Surrogate-model predictions

Vacancy-assisted diffusion of substitutional Na on C sites in 3C-silicon carbide (F-43m, no. 216) (singly positive) was studied in estimated r2SCAN meta-GGA, where its migration barrier equals 5.04 eV.